amorphous P9Se71Te20 was studied in ML-r2SCAN+rVV10 (remark: a learned potential made the glass), where its energy of formation ΔEf equals 0.09 eV/atom.
Within ML-r2SCAN+rVV10, amorphous C78H12Mg10 (2.265 g/cc) (remark: a learned potential made the glass) is found to have an energy of formation ΔEf of 0.35 eV/atom.
Within ML-r2SCAN+rVV10 with HSE06 band edges, the ZrSiS–ML PdSe2 interface (remark: this method failed a lab check) is found to have an electron Schottky barrier of 1.10 eV.
GeSb2Tb (No. 129) was studied in ML-DFT (r2SCAN), where its room-temperature resistivity equals 28.2 μΩ·cm.
Mn3Sn(11-20) surface (No. 194) was studied in ML-DFT (r2SCAN), where its electron work function equals 4.05 eV.
PbZr0.75Ti0.25O3/BiInO3 on PbZr0.75Ti0.25O3(001) was studied in an ML model of a dielectric-dependent hybrid+SOC (remark: this method failed a lab check), where its conduction band offset Ec(BiInO3) − Ec(PbZr0.75Ti0.25O3) equals 0.17 eV.
Within ML-DFT (r2SCAN), InTc on amorphous Al2O3 (remark: a learned potential made the glass; this method failed a lab check) is found to have an effective work function of the metal on the dielectric of 4.09 eV.
Ca2NaOSb (No. 58) was studied in ML-DFT (r2SCAN), where its compression modulus equals 50.7 GPa.
Mg2O4S2 (No. 9) was studied in ML-DFT (r2SCAN), where its mh* equals 2.81 mₑ.
Within ML-DFT (r2SCAN), Co2Sr5 (No. 15) is found to have a shear modulus of elasticity of 10.3 GPa.
Within ML-hybrid DFT (HSE06), Cs vacancy in CsHoMgTe3 (Cmcm) (remark: further charges may be stable; 4f levels left out) is found to have a trap level Et − Ev (0/-1) of 0.07 eV.
U2O3Cl4 (C2/m) was studied in ML-DFT (r2SCAN), where its high-frequency relative permittivity equals 3.96.
SrMgZnIn (F-43m) was studied in ML-DFT (r2SCAN), where its shear modulus of elasticity equals 19.6 GPa.
Within ML-r2SCAN+rVV10, amorphous As35Se61Al4 (remark: a learned potential made the glass) is found to have an energy of formation ΔEf of -0.09 eV/atom.
Within ML-DFT (r2SCAN), WSi2 on β-Ga2O3(-201) is found to have a γ_int of 0.25 J/m^2.
Within ML-DFT (r2SCAN), CuGaLaO5Sr (No. 8) is found to have a predicted band-gap energy of 0.61 eV.